Output of a DFT surrogate for real and hypothetical materials (not calculations)

Y2W3O12 (Pbcn), Br on O's site, in the growth that favours it most | ML-r2SCAN with HSE06 band edges (remark: further charges may be stable) | formation energy with Fermi level at valence band top (charge 0) 2.34 eV
Zr2Pt2GaSb (I-42d, No. 122), As replacing Sb (As_Sb), at the chemical potential limit most favorable to the defect | ML-r2SCAN with HSE06 band edges (remark: further charges may be stable) | formation energy with Fermi level at valence band top (charge 0) 0.24 eV
NaZn(ZrO3)(OH) (Pmn21), Zn on Na's site, in the growth that favours it most | ML-r2SCAN with HSE06 band edges (remark: further charges may be stable) | formation energy with Fermi level at valence band top (charge 0) 2.65 eV
SrP3 (C2/m, No. 12), S replacing P (S_P), at the chemical potential limit most favorable to the defect | ML-r2SCAN with HSE06 band edges (remark: further charges may be stable) | formation energy with Fermi level at valence band top (charge 0) 2.08 eV
CaGe3Sb2O12 (Pmn21, No. 31), Cl replacing O (Cl_O), at the chemical potential limit most favorable to the defect | ML-r2SCAN with HSE06 band edges (remark: further charges may be stable) | formation energy with Fermi level at valence band top (charge 0) 2.92 eV
Zn3TeSe2 (Cc, No. 9), Bi replacing Te (Bi_Te), at the chemical potential limit most favorable to the defect | ML-r2SCAN+rVV10 with HSE06 band edges (remark: further charges may be stable) | formation energy with Fermi level at valence band top (charge 0) 1.63 eV
ordered In0.25Al0.75As (P-43m, No. 215), vanadium replacing In, at the chemical potential limit most favorable to the defect | ML-r2SCAN with HSE06 band edges (remark: further charges may be stable) | formation energy with Fermi level at valence band top (charge 0) 1.29 eV
cobalt trifluoride (R-3c, No. 167), Co self-interstitial (Co_i), at the chemical potential limit most favorable to the defect | ML-r2SCAN with HSE06 band edges (remark: further charges may be stable) | formation energy with Fermi level at valence band top (charge 0) 2.80 eV
CuAlS2 (P-4m2), Mg on Cu's site, in the growth that favours it most | ML-r2SCAN with HSE06 band edges (remark: further charges may be stable) | formation energy with Fermi level at valence band top (charge 0) 2.12 eV
Pb2(BO3)Br (P321, No. 150), N replacing O (N_O), at the chemical potential limit most favorable to the defect | ML-r2SCAN with HSE06 band edges (remark: further charges may be stable) | formation energy with Fermi level at valence band top (charge 0) 2.82 eV
InAl2As3 (Cc, No. 9), Si replacing As (Si_As), at the chemical potential limit most favorable to the defect | ML-r2SCAN+rVV10 with HSE06 band edges (remark: further charges may be stable) | formation energy with Fermi level at valence band top (charge 0) 1.49 eV
PdGeSe3 (C2/m, No. 12), Ge self-interstitial (Ge_i), at the chemical potential limit most favorable to the defect | ML-r2SCAN+rVV10 with HSE06 band edges (remark: further charges may be stable) | formation energy with Fermi level at valence band top (charge 0) 2.69 eV
arsenic triselenide (P21/c, No. 14), H at an interstitial site (H_i), at the chemical potential limit most favorable to the defect | ML-r2SCAN+rVV10 with HSE06 band edges (remark: further charges may be stable) | formation energy with Fermi level at valence band top (charge 0) 1.69 eV
CaSi2O5 (P-1, No. 2), F replacing O (F_O), at the chemical potential limit most favorable to the defect | ML-r2SCAN with HSE06 band edges (remark: further charges may be stable) | formation energy with Fermi level at valence band top (charge 0) 2.82 eV
Sr3SbBO3 (P63/mmc, No. 194), Si replacing B (Si_B), at the chemical potential limit most favorable to the defect | ML-r2SCAN with HSE06 band edges (remark: further charges may be stable) | formation energy with Fermi level at valence band top (charge 0) 2.23 eV
ordered Ba0.5Sr1.5SeF2 (P1, No. 1), N replacing Se (N_Se), at the chemical potential limit most favorable to the defect | ML-r2SCAN with HSE06 band edges (remark: further charges may be stable) | formation energy with Fermi level at valence band top (charge 0) 2.30 eV
BiSiTe3 (R-3, No. 148), Bi antisite on the Si site (Bi_Si), at the chemical potential limit most favorable to the defect | ML-r2SCAN+rVV10 with HSE06 band edges (remark: further charges may be stable) | formation energy with Fermi level at valence band top (charge 0) 1.02 eV
Zr2N2S (Immm, No. 71), N antisite on the S site (N_S), at the chemical potential limit most favorable to the defect | ML-r2SCAN with HSE06 band edges (remark: further charges may be stable) | formation energy with Fermi level at valence band top (charge 0) 3.15 eV
Li3BSe3 (P21/c, No. 14), Co replacing Li (Co_Li), at the chemical potential limit most favorable to the defect | ML-r2SCAN with HSE06 band edges (remark: further charges may be stable) | formation energy with Fermi level at valence band top (charge 0) 1.38 eV
Na8GeS6 (Pna21, No. 33), H at an interstitial site (H_i), at the chemical potential limit most favorable to the defect | ML-r2SCAN with HSE06 band edges (remark: further charges may be stable) | formation energy with Fermi level at valence band top (charge 0) 2.05 eV
Mg2Cr2S5 (Pmm2, No. 25), Al replacing Mg (Al_Mg), at the chemical potential limit most favorable to the defect | ML-r2SCAN+rVV10 with HSE06 band edges (remark: further charges may be stable) | formation energy with Fermi level at valence band top (charge 0) 0.80 eV
NdMoO4Br (P-1, No. 2), N replacing O (N_O), at the chemical potential limit most favorable to the defect | ML-r2SCAN with HSE06 band edges (remark: further charges may be stable) | formation energy with Fermi level at valence band top (charge 0) 2.92 eV
BaSnS3 (Pnma, No. 62), Sn vacancy (V_Sn), at the chemical potential limit most favorable to the defect | ML-r2SCAN+rVV10 with HSE06 band edges (remark: further charges may be stable) | formation energy with Fermi level at valence band top (charge 0) 1.66 eV
La2MgZnTe5 (Cmc21), Ca on La's site, in the growth that favours it most | ML-r2SCAN+rVV10 with HSE06 band edges (remark: further charges may be stable) | formation energy with Fermi level at valence band top (charge 0) 1.15 eV